Machine-learning estimates, not calculations

When substitutional aluminum on the zirconium sublattice next to a Cu_i interstitial in monoclinic ZrO2 is calculated with surrogate HSE06 (remark: shallow levels aren't counted), the energy of the +1/0 transition below the conduction band bottom is 2.43 eV. When the Ge monovacancy and the Se_O substitutional defect side by side in α-quartz GeO2 (space group P3121) is calculated with ML-HSE06 (remark: shallow levels aren't counted), the E_C − ε(-1/-2) is 1.15 eV. We ran surrogate HSE06 on N on O's site next to Sc on Ti's site in rutile (TiO2) (remark: shallow levels aren't counted) and found that its +3/-2 level below the conduction band minimum is 1.74 eV. When Hf at a site normally held by Ga with a single Cr interstitial as its nearest neighbour in wurtzite GaN is calculated with surrogate HSE06 (remark: shallow levels aren't counted), the +3/+2 transition level relative to the CBM (downward) is 2.11 eV.